Surrogate-model predictions for materials that may not exist (not simulated directly):

Crystal  Functional  Remark  Electron barrier [eV]
RhSn₂/AlGaN₂(101̄0)  ML-r2SCAN with HSE06 band edges  this method failed a lab check  2.10